Bi(0001) on YAlO3(010) (orthorhombic perovskite structure); ML-r2SCAN+rVV10 (remark: this method failed a lab check); reversible work per unit area to separate the interface into two free surfaces: 0.89 J/m2
Ga(010) deposited on BN(0001) (layered boron nitride structure); ML-r2SCAN+rVV10 with HSE06 band edges; Schottky barrier height for electrons: 3.46 eV
NiBi2 on 6H-SiC(000-1); ML-r2SCAN with HSE06 band edges (remark: this method failed a lab check); Schottky barrier height for electrons: 1.13 eV
bcc W(110)/cubic GeTe(110) interface; ML-r2SCAN+rVV10 (remark: this method failed a lab check); work per unit area to separate the interface into two free surfaces: 2.68 J/m2
Ba2NbO4F [P21/c]; ML-r²SCAN; predicted E_gap: 4.43 eV
MgCu₂(111) contact to BaZrO₃(100); ML-r2SCAN+rVV10 with HSE06 band edges (remark: this method failed a lab check); Schottky barrier height for electrons: 0.62 eV
Rb2SiAu2OF10 [P2], (010) surface; ML-r2SCAN+rVV10; ionisation energy: 7.23 eV
monoclinic MnN₂O₂ [No. 11]; ML-r2SCAN+rVV10; m_h*: 7.3 m_e
orthorhombic MnTiTe₂ [No. 58]; ML-r²SCAN; room-temperature resistivity: 103 uOhm cm
orthorhombic TlBVS₃ [No. 63], (011)-oriented surface, from the bulk band edges; ML-r²SCAN; ionisation energy: 4.98 eV
Pt₂Te₃/AlGaN₂(000-1) contact; ML-r²SCAN; interfacial energy σ: 2.06 J/m2
AcHgSe3 [P21/m]; ML-HSE; predicted E_gap: 0.80 eV
TmRuPt6 [P4/mmm], (111) surface; ML-r²SCAN; work function φ: 4.62 eV
tetragonal Sc₂MnAl₄Ge₂ [No. 139]; ML-r²SCAN; G: 64 GPa
tetragonal Zn₂SnGeAs₄ [No. 82]; ML-HSE; predicted E_gap: 0.88 eV
Os(0001) deposited on BaO-terminated BaSnO₃(001) (cubic perovskite type); ML-r2SCAN+rVV10 with HSE06 band edges; Schottky barrier height for electrons: -0.06 eV
monoclinic C₄H₁₄Br₄B₂Al [No. 14]; ML-r2SCAN+rVV10; m_h*: 9.4 m_e
cubic Ca₃BSbN₂ [No. 221], (100)-oriented surface; ML-r²SCAN; ionisation energy: 2.65 eV
Pb2GdAl3O8 [Pn-3m]; ML-HSE; high-frequency dielectric constant: 3.54
SrPd3Si2 [C2/m], (11-3) surface; ML-r²SCAN; work function φ: 3.76 eV
monolayer PtS2 on Ru(10-11); ML-r2SCAN+rVV10; work of separation without relaxation: 2.52 J/m2
Ba(110) deposited on NaF(110) (rock salt type); ML-r2SCAN+rVV10 (remark: this method failed a lab check); reversible work per unit area to separate the interface into two free surfaces: 0.59 J/m2
triclinic Rb₂Ga₂As₂O₉ [No. 2]; ML-r²SCAN; m_e*: 0.47 m_e
tetragonal Sr₂ZnN₂ [No. 139], Ce dopant on a Zn site; ML-HSE (remark: further charges may be stable); (0/+) level relative to the valence band maximum: 1.27 eV
orthorhombic cadmium diphosphide, O dopant on a P site; ML-r2SCAN with HSE06 band edges (remark: further charges may be stable); (-/0) level relative to the valence band maximum: 1.15 eV
hexagonal LiBa₂AgP₂ [No. 187], S dopant on a P site; ML-DD-RSH-CAM (remark: further charges may be stable); (0/+) level relative to the valence band maximum: 1.11 eV
In₀.₄₃₇₅Ga₀.₅₆₂₅As/AlAs₀.₆₈₇₅P₀.₃₁₂₅ heterojunction on a (110) In₀.₂₇Ga₀.₇₃As substrate; ML-HSE06 with spin–orbit coupling (remark: this method failed a lab check); VBO (In₀.₄₃₇₅Ga₀.₅₆₂₅As relative to AlAs₀.₆₈₇₅P₀.₃₁₂₅): 0.66 eV
hexagonal TaSn₂B₂O₂ [No. 194]; ML-r²SCAN; bulk modulus B: 99 GPa
Ca2Ni2GeMoIrO12 [P-1]; ML-r2SCAN+U; m_e*: 4.2 m_e
amorphous La69Ni31 oxide; ML-r2SCAN with HSE06's shift (remark: a learned potential made the glass; this method failed a lab check); predicted Tauc bandgap E_g: 4.17 eV
non-crystalline Co₆₁B₂₁Fe₁₈; ML-r²SCAN (remark: a learned potential made the glass); ρ: 8.11 g cm⁻³
Ga(010) deposited on In₂O₃(110) (bixbyite structure); ML-r2SCAN+rVV10 with HSE06 band edges; Schottky barrier height for electrons: -0.36 eV